Machine-learning estimates, not calculations

crystal & space group & system & theory & result \\
\hline
monoclinic HfO2 & P2_1/c, #14 & (Y_Hf + Cd_Hf) complex & ML-HSE06 hybrid DFT & binding energy (energy released on pairing) for Cd_Hf^0 + Y_Hf^-1 → (Cd_Hf–Y_Hf)^-1 0.51 eV \\
wurtzite AlN & P6_3mc, #186 & (Al_i + Fe_Al) complex & ML-estimated HSE06 hybrid DFT & binding energy (energy released on pairing) for Fe_Al^-1 + Al_i^-1 → (Fe_Al–Al_i)^-2 1.48 eV \\
4H-SiC & P6_3mc, #186 & (Zn_C + Mg_Si) complex & ML-estimated HSE06 hybrid DFT & binding energy (energy released on pairing) for Mg_Si^-2 + Zn_C^0 → (Mg_Si–Zn_C)^-2 0.88 eV \\
α-Al2O3 & R-3c & S on O's site next to Zn on Al's site & ML-HSE06 hybrid DFT & binding energy (energy released on pairing) for S_O^+1 + Zn_Al^-1 → (S_O–Zn_Al)^0 1.06 eV \\
α-quartz SiO2 & P3221 & Ge on Si's site next to Zn on Si's site & estimated HSE06 hybrid DFT & binding energy (energy released on pairing) for Ge_Si^0 + Zn_Si^0 → (Ge_Si–Zn_Si)^0 0.26 eV \\